Q: What does ML-r2SCAN+rVV10 give for glassy Ga₀.₇₁Al₀.₂₉Ox (remark: a learned potential made the glass)?
A: The Young's modulus of elasticity is 127 GPa.

Q: What does ML-r2SCAN+rVV10 give for glassy Hf₀.₆₉Nb₀.₃₁O₂.₁₆ (remark: a learned potential made the glass)?
A: The Young's modulus of elasticity is 125 GPa.

Q: What does ML-r2SCAN+rVV10 give for glassy Se₀.₅₄Sb₀.₁₉Te₀.₁₄Ge₀.₁₃ (remark: a learned potential made the glass)?
A: The Young's modulus of elasticity is 17.2 GPa.

Q: What does ML-r2SCAN meta-GGA give for glassy B₀.₅₅Al₀.₂₈Ge₀.₁₇ (remark: a learned potential made the glass; the modulus is about 15% above a fully relaxed glass's)?
A: The Young's modulus of elasticity is 137 GPa.

Task: estimate the ML-r2SCAN+rVV10 result for glassy Zn₀.₆₅Zr₀.₂₃Sn₀.₁₂O₁.₃₅ (remark: a learned potential made the glass).
Answer: Young's modulus of elasticity 109 GPa

Task: estimate the ML-r2SCAN+rVV10 result for glassy boron-nitrogen-hydrogen (64 at.% B, 17 at.% N and 19 at.% H, 1.816 g/cc) (remark: a learned potential made the glass).
Answer: Young's modulus of elasticity 148 GPa

Q: What does ML-r2SCAN+rVV10 give for glassy Sb₀.₃₃Se₀.₂₉Ag₀.₂₈S₀.₁ (remark: a learned potential made the glass)?
A: The Young's modulus of elasticity is 32.3 GPa.

Task: estimate the ML-r2SCAN+rVV10 result for glassy Zr₀.₇Y₀.₁₄Nb₀.₁Ta₀.₀₆O₂.₀₁ (remark: a learned potential made the glass).
Answer: Young's modulus of elasticity 130 GPa

Q: What does ML-r2SCAN+rVV10 give for glassy S₀.₃₄Te₀.₂₇Se₀.₂₃Zn₀.₁₆ (remark: a learned potential made the glass)?
A: The Young's modulus of elasticity is 21.7 GPa.

Task: estimate the ML-r2SCAN meta-GGA result for glassy P₀.₄₈Mo₀.₃₃Au₀.₁₉ (remark: a learned potential made the glass; the modulus is about 15% above a fully relaxed glass's).
Answer: Young's modulus of elasticity 115 GPa

Task: estimate the ML-r2SCAN+rVV10 result for glassy Te₀.₄₉Sb₀.₂₉Se₀.₂₂ (remark: a learned potential made the glass).
Answer: Young's modulus of elasticity 20.4 GPa

Task: estimate the ML-r2SCAN+rVV10 result for amorphous Ti85Nb11Ge4 oxide (remark: a learned potential made the glass).
Answer: Young's modulus of elasticity 115 GPa

Q: What does ML-r2SCAN+rVV10 give for glassy In₀.₇Sn₀.₁₇Hf₀.₁₃O₁.₆₅ (remark: a learned potential made the glass)?
A: The Young's modulus of elasticity is 115 GPa.

Q: What does ML-r2SCAN+rVV10 give for glassy Te₀.₇₂S₀.₁₉Ga₀.₀₉ (remark: a learned potential made the glass)?
A: The Young's modulus of elasticity is 20.7 GPa.

Q: What does ML-r2SCAN+rVV10 give for amorphous Ba81Sr19 oxide (remark: a learned potential made the glass)?
A: The Young's modulus of elasticity is 37.5 GPa.

Q: What does ML-r2SCAN meta-GGA give for melt-quenched amorphous Ni₀.₇₈B₀.₁₈Ta₀.₀₄ (remark: a learned potential made the glass; the modulus is about 15% above a fully relaxed glass's)?
A: The Young's modulus of elasticity is 136 GPa.